Na₂Sb₄O₁₁ (I4̄), (213) slab | an ML model of the study of adsorption in HSE06+D4 (starting from r2SCAN's structures) | ΔE_H* (HSE06+D4): -1.8 eV